# A fitted model's guesses for materials that may not exist (not simulated directly)

With ML-r²SCAN+rVV10, we obtain for a neutral Cu vacancy in CuSbC2 (space group I-42d) (Cu-rich) a formation energy of 0.6 eV. With ML-DFT-r2SCAN, we obtain for a neutral Mn vacancy in Mn2PtGa (space group Imm2) (Mn-rich) a formation energy of 0.9 eV. Calculations on a neutral Be vacancy in Gd2BeB2O7 (space group P-421m) (Be-rich) with ML-DFT-r2SCAN yield a formation energy of 8.7 eV. With ML-DFT-r2SCAN, we obtain for a neutral Fe vacancy in Fe2IrGe (space group F-43m) (Fe-rich) a formation energy of 0.0 eV. Calculations on the neutral v_Si defect in HfAl₈Cr₈Si₇ (space group R3m) (in the silicon-rich limit) with ML-DFT-r2SCAN yield a formation energy of 1.9 eV. With ML-DFT-HSE06, we obtain for a neutral S vacancy in MgS (space group F-43m) (S-rich) a formation energy of 4.8 eV. With ML-DFT-r2SCAN, we obtain for a neutral Ti vacancy in Ag3TiP7 (space group P21/m) (Ti-rich) a formation energy of 4.3 eV. Calculations on a neutral O vacancy in ZnNiHg4O4 (space group R3) (O-rich) with ML-DFT-r2SCAN yield a formation energy of 1.6 eV. With ML-r²SCAN+rVV10, we obtain for a neutral W vacancy in W3MoSe8 (space group P-6m2) (W-rich) a formation energy of 5.6 eV. With ML-r²SCAN+U, we obtain for the neutral Va_O defect in Sr₂CoVO₆ (space group P1̄) (in the oxygen-rich limit) a formation energy of 1.7 eV. With ML-DFT-r2SCAN, we obtain for a neutral Se vacancy in Mg7Zn14Cd14Ag2Se36 (space group Fmm2) (Se-rich) a formation energy of 2.7 eV. With ML-DFT-r2SCAN, we obtain for the neutral v_O defect in KBaSbO₄ (space group P2₁2₁2₁) (in the oxygen-rich limit) a formation energy of 2.6 eV. Calculations on the neutral v_Mn defect in MnRuO₃ (space group Pnma) (in the manganese-rich limit) with ML-DFT-r2SCAN yield a formation energy of 2.8 eV. Calculations on a neutral Co vacancy in Pt2Co5 (space group C2/m) (Co-rich) with ML-DFT-r2SCAN yield a formation energy of 1.3 eV. With ML-DFT-r2SCAN, we obtain for the neutral v_Cd defect in CdTc₂O₈ (space group P3̄m1) (in the cadmium-rich limit) a formation energy of 7.3 eV. With ML-r²SCAN+rVV10, we obtain for the neutral v_Ga defect in SeGaBi₂ (space group C2/c) (in the gallium-rich limit) a formation energy of 0.3 eV. With ML-DFT-r2SCAN, we obtain for the neutral v_Ca defect in CaB₂O₄ (space group Cc) (in the calcium-rich limit) a formation energy of 11.1 eV. Calculations on a neutral H vacancy in C16H13NO5 (space group P-1) (H-rich) with ML-DFT-r2SCAN yield a formation energy of 1.9 eV. With ML-DFT-r2SCAN, we obtain for the neutral v_Sc defect in Sc₃Mg₂Cu₂ (space group Cmmm) (in the scandium-rich limit) a formation energy of 2.0 eV. Calculations on the neutral v_Cd defect in Tl₂Cd₃₁Be₇S₄₀ (space group P1) (in the cadmium-rich limit) with ML-DFT-r2SCAN yield a formation energy of 1.8 eV. With ML-DFT-r2SCAN, we obtain for the neutral v_O defect in ZnTa₂O₆ (space group R3m) (in the oxygen-rich limit) a formation energy of 5.5 eV. Calculations on the neutral v_O defect in NiSrPdTiO₆ (space group F4̄3m) (in the oxygen-rich limit) with ML-DFT-r2SCAN yield a formation energy of 2.2 eV. Calculations on the neutral v_Ti defect in TiSnSi (space group Pm) (in the titanium-rich limit) with ML-DFT-r2SCAN yield a formation energy of 2.4 eV. Calculations on the neutral v_Fe defect in Fe₁₃Al₃ (space group Amm2) (in the iron-rich limit) with ML-DFT-r2SCAN yield a formation energy of 1.3 eV.